Rough figures, taken from calculations and perturbed at random.

In this work, the bulk-to-site segregation energy for B for Ge in the film (site 5, with 2 Ti, 2 Ge and 2 Si as neighbours) at a contact of amorphous Ti0.50(Si,Ge)0.50 on Si0.5Ge0.5, wide sample 9 at the approximate r2SCAN (VASP, relaxed, cutoff ev: 450, datasets: semicore) level is 0.32 eV.
In this work, the bulk-to-site segregation energy for B for Si in plane 2 (site 2, with 1 Ti and 3 Si as neighbours) at a contact of amorphous Ti0.50Si0.50 on Si, sample 16 at the approximate HSE06 (Ansatz, unrelaxed, k points: 2) level is -0.72 eV.
The approximate r2SCAN (Ansatz, unrelaxed, k points: 4) number for the bulk-to-site segregation energy of B for Si in plane 4 (site 4, with 4 Si as neighbours) at a contact of amorphous Ti0.33Si0.67 on Si, sample 4 is -0.23 eV.
When As substituting for Si in plane 2 (site 4, 4 Si neighbors) at the a-Mo0.33Si0.67/Si interface, sample 2 is treated with approximate HSE06+SOC, the bulk-to-site segregation energy is about -1.26 eV.
Method: approximate r2SCAN (VASP, relaxed); property: bulk-to-site segregation energy; structure: S substituting for Si in plane 3 (site 2, 4 Si neighbors) at the a-Ti0.50Si0.50/Si interface, sample 21; value: -1.5 eV.
As for the Sb-doped a-Ti0.33(Si,Ge)0.67/Si0.5Ge0.5 contact (sample 4, dopant on Ge site 4 in plane 2, next to 1 Ti, 3 Ge and 1 Si), the bulk-to-site segregation energy with approximate HSE06+SOC comes out at 0.0 eV.
Turning to As substituting for Si in plane 3 (site 1, 4 Si neighbors) at the a-Ti0.33Si0.67/Si interface, sample 4, the approximate r2SCAN (Ansatz, unrelaxed) bulk-to-site segregation energy amounts to -0.65 eV.
The approximate r2SCAN (Ansatz, unrelaxed, k points: 4) data give the bulk-to-site segregation energy for P substituting for Si in atomic layer 1 (site 1, coordinated by 2 Ti, 1 Ge and 3 Si) in sample 4 of an amorphous Ti0.50(Si,Ge)0.50 contact on Si0.5Ge0.5 as -0.49 eV.
The approximate HSE06+SOC bulk-to-site segregation energy for the Ga impurity occupying the Si site with 1 Ti, 1 Ge and 3 Si neighbours at the interface between Si0.5Ge0.5 and amorphous Ti0.50(Si,Ge)0.50 (plane 1, site 2, wide sample 9) is about -0.86 eV.
The predicted bulk-to-site segregation energy for B for Si in the film (site 1, with 3 Ti and 3 Si as neighbours) at a contact of amorphous Ti0.50Si0.50 on Si, wide sample 6, using approximate HSE06+SOC, is 0.2 eV.
Approximate r2SCAN (VASP, relaxed, spin orbit: False) | the In-for-Si substitution in layer 2 of a-Ti0.50Si0.50/Si interface sample 9 (site 3, NN: 2 Ti + 3 Si) | bulk-to-site segregation energy | about -1.56 eV
The bulk-to-site segregation energy for boron incorporated interstitially in an amorphous Co0.50Si0.50 film contacting Si (site 1 of sample 1, with 1 cobalt and 3 silicon neighbors), according to approximate r2SCAN (Ansatz, on VASP's structure), is about -1.07 eV.
Method: approximate r2SCAN (VASP, unrelaxed, k points: 4, spin orbit: False); property: bulk-to-site segregation energy; structure: Sb substituting for Si in plane 3 (site 3, 4 Si neighbors) at the a-Ni0.50Si0.50/Si interface, sample 4; value: about -0.62 eV.
